- Zr3Ge2 [R-3c]: ML-r²SCAN spectral reflectance R(λ) at 550 nm 47 %